Properties predicted by machine learning (not simulated directly):

With ML-DFT (r2SCAN), we obtain for the Cu(Cr) alloy at 500 K a ΔG_seg (bulk → GB) of -0.31 eV. Calculations on Y in Rh at 600 K with ML-DFT (r2SCAN) yield a ΔG_seg (bulk → GB) of -1.20 eV. Calculations on Sb in hcp Co at 650 K with ML-DFT (r2SCAN) yield a ΔG_seg (bulk → GB) of -0.59 eV. With ML-DFT (r2SCAN), we obtain for Ti in Ni at 650 K a ΔG_seg (bulk → GB) of -0.39 eV. With ML-DFT (r2SCAN), we obtain for the Al(Ca) alloy at 450 K a ΔG_seg (bulk → GB) of -1.12 eV. With ML-DFT (r2SCAN), we obtain for the Al(Ca) alloy at 400 K a ΔG_seg (bulk → GB) of -1.14 eV. With ML-DFT (r2SCAN), we obtain for Se in Ni at 850 K a ΔG_seg (bulk → GB) of -0.88 eV. Calculations on the Tl impurity in HCP Co at T = 900 K with ML-DFT (r2SCAN) yield a ΔG_seg (bulk → GB) of -0.81 eV. Calculations on the Al(Ba) alloy at 850 K with ML-DFT (r2SCAN) yield a ΔG_seg (bulk → GB) of -2.20 eV. Calculations on the Cu(Se) alloy at 850 K with ML-DFT (r2SCAN) yield a ΔG_seg (bulk → GB) of -0.78 eV. Calculations on Cr in Au at 750 K with ML-DFT (r2SCAN) yield a ΔG_seg (bulk → GB) of -0.10 eV. Calculations on the Al(N) alloy at 800 K with ML-DFT (r2SCAN) yield a ΔG_seg (bulk → GB) of -0.32 eV. With ML-DFT (r2SCAN), we obtain for the Ru(C) alloy at 600 K a ΔG_seg (bulk → GB) of -1.07 eV. Calculations on the Cr impurity in HCP Co at T = 600 K with ML-DFT (r2SCAN) yield a ΔG_seg (bulk → GB) of -0.18 eV. Calculations on the Ru(Sb) alloy at 850 K with ML-DFT (r2SCAN) yield a ΔG_seg (bulk → GB) of -0.76 eV. With ML-DFT (r2SCAN), we obtain for H in Al at 400 K a ΔG_seg (bulk → GB) of -0.23 eV. With ML-DFT (r2SCAN), we obtain for the Be impurity in HCP Co at T = 650 K a ΔG_seg (bulk → GB) of -0.28 eV. Calculations on the Ni(Bi) alloy at 450 K with ML-DFT (r2SCAN) yield a ΔG_seg (bulk → GB) of -1.16 eV. Calculations on the Ru(Y) alloy at 800 K with ML-DFT (r2SCAN) yield a ΔG_seg (bulk → GB) of -1.09 eV. Calculations on the Ag(Li) alloy at 750 K with ML-DFT (r2SCAN) yield a ΔG_seg (bulk → GB) of -0.09 eV. With ML-DFT (r2SCAN), we obtain for Ir in Au at 900 K a ΔG_seg (bulk → GB) of -0.06 eV. With ML-DFT (r2SCAN), we obtain for Cl in Au at 800 K a ΔG_seg (bulk → GB) of -0.51 eV. With ML-DFT (r2SCAN), we obtain for Sb in Pd at 700 K a ΔG_seg (bulk → GB) of -0.35 eV. With ML-DFT (r2SCAN), we obtain for the Ni(Sc) alloy at 750 K a ΔG_seg (bulk → GB) of -0.91 eV. With ML-DFT (r2SCAN), we obtain for Mg in Ag at 900 K a ΔG_seg (bulk → GB) of -0.13 eV. With ML-DFT (r2SCAN), we obtain for the Ni(Hf) alloy at 900 K a ΔG_seg (bulk → GB) of -0.87 eV. With ML-DFT (r2SCAN), we obtain for Na in Ag at 450 K a ΔG_seg (bulk → GB) of -0.28 eV. With ML-DFT (r2SCAN), we obtain for Mg in Ag at 550 K a ΔG_seg (bulk → GB) of -0.14 eV. Calculations on Ba in Cu at 450 K with ML-DFT (r2SCAN) yield a ΔG_seg (bulk → GB) of -2.33 eV. Calculations on the Rh(Sr) alloy at 700 K with ML-DFT (r2SCAN) yield a ΔG_seg (bulk → GB) of -1.82 eV. Calculations on the Ir(In) alloy at 600 K with ML-DFT (r2SCAN) yield a ΔG_seg (bulk → GB) of -0.80 eV. With ML-DFT (r2SCAN), we obtain for the Cu(As) alloy at 800 K a ΔG_seg (bulk → GB) of -0.58 eV.